These calculated values have been blurred a little, so none is exact

Q: What does approximate HSE06 give for a H atom at an interstitial site beside Si substituting for Al in θ-Al2O3?
A: The transition level above valence band (+2/0) is 3.36 eV.